AgOFe (space group P-3m1, No. 164), (10-11) surface plane by ML-r2SCAN meta-GGA → workfunction 4.36 eV